# Predictions of a model fitted to DFT for possibly hypothetical materials (not simulated directly)

When O at the S position (O$_{\mathrm{S}}$) in AgInCr$_4$S$_8$ in C2/m (in the growth that favours it most) is calculated with ML-r²SCAN+rVV10 with HSE06 band edges (remark: further charges may be stable), the formation energy with the Fermi level at midgap is 0.83 eV.
When Ni2CuC2 in R-3m is calculated with ML-DFT (r2SCAN), the bulk resistivity at room temperature is 17.4 μΩ cm.
We ran ML-r²SCAN+rVV10 on a Re(0001) contact to ML SnSe and found that its unrelaxed separation energy per unit area is 2.65 J/m^2.
When Ni(001) bonded to thortveitite-type Y$_2$Si$_2$O$_7$(111) is calculated with ML-r²SCAN+rVV10 (remark: this method failed a lab check), the reversible work per unit area to separate the interface into two free surfaces is 1.26 J/m^2.
When KCaPt$_6$B$_2$ in P2$_1$ is calculated with ML-r²SCAN+rVV10, the estimated energy gap is 0.00 eV.
When As–Te–S glass (15 at.% As, 16 at.% Te and 69 at.% S) is calculated with an ML model of a learned potential, the density is 3.16 g/cc.
When P42/nmc ZrO2(100) on Cmc21 Ag2GeS3(100) is calculated with ML-r²SCAN+rVV10 with HSE06 band edges, the valence-band edge of the film above that of the substrate is -1.87 eV.
We ran ML-DFT (r2SCAN) on CoSi$_2$ deposited on ZnSe(110) and found that its interface energy is 1.72 J/m^2.
When Sr2Pb2Ti3O10 in Fmm2 is calculated with ML-hybrid DFT (HSE06), the electronic part of the relative permittivity (ε$_{el}$) is 5.22.
When Fe$_2$Ge$_7$Si$_6$ in C222$_1$ is calculated with ML-r²SCAN+rVV10, the E$_{form}$ is 0.05 eV per atom.
When RhSn$_2$Mg$_3$ in Cc is calculated with ML-hybrid DFT (HSE06), the estimated energy gap is 0.00 eV.
When IrF$_3$(11-20) with a Na(100) overlayer is calculated with ML-r²SCAN+rVV10 (remark: this method failed a lab check), the work per unit area to separate the interface into two free surfaces is 2.76 J/m^2.
When Li$_5$MgIn$_2$ in R-3m is calculated with ML-DFT (PBEsol), the bulk resistivity at room temperature is 10.6 μΩ cm.
We ran ML-RPBE on Mn$_5$Pd$_3$(001) in Cmmm and found that its specific surface energy is 1.41 J/m^2.
When Si(AuO$_3$)F in R3 is calculated with ML-DFT (r2SCAN), the electronic part of the relative permittivity (ε$_{el}$) is 3.29.
When CaLa$_3$Mg$_5$H$_3$N$_8$ in P6$_3$/mmc is calculated with ML-r²SCANh, the static k value is 23.0.